Task: estimate the ML-DFT-r2SCAN result for Si28P4C31 (space group P-43m).
Answer: static dielectric constant ε0 10.1